monolayer HfS2 on Mg(0001)
functional: ML-r2SCAN+rVV10
unrelaxed work of separation W_sep: 0.72 J/m²

AgZrF₆ [P-1]
functional: ML-r2SCAN
electron band mass: 22.5 m0

BiPbSbO6 [P-31c], Pb vacancy, in the growth that favours it most
functional: ML-r2SCAN with HSE06 band edges
remark: further charges may be stable
defect formation enthalpy with the Fermi energy at midgap: 3.90 eV

SrMg₂As₂ [P2₁/c]
functional: ML-r2SCAN+rVV10
isotopically pure average lattice thermal conductivity at 300 K (r2SCAN, BTE): 3.4 W m⁻¹ K⁻¹

Na(B₂H₅O₂N)(NO₃) [Cc]
functional: ML-r2SCAN
bulk modulus B: 47.2 GPa

Mo3Ge on BeTe(001)
functional: ML-r2SCAN
interface energy: 1.66 J/m²

Mo₂GaC [C2/m]
functional: ML-r2SCAN
electron-phonon resistivity at 300 K: 38.1 μΩ·cm

MgZn₄Se₂S₃ [P3m1]
functional: ML-r2SCAN+rVV10
isotopically pure average lattice thermal conductivity at 300 K (r2SCAN, BTE): 15.1 W m⁻¹ K⁻¹